Approximate values from a learned model for real and hypothetical materials (not simulated directly)

We ran ML-DFT-r2SCAN on amorphous Si₂₅.₃Sc₁₀.₈O₅₈.₂N₅.₈ (remark: a learned potential made the glass) and found that its estimated band gap E_g including band-tail states is 3.66 eV.

We ran ML-DFT-r2SCAN on tetragonal Zn₂SiAs₂Se in I4̄m2 (temperature: 300) and found that its isotope-pure κ_ph at T = 300 K, averaged over directions (BTE, r2SCAN) is 17.1 W/mK.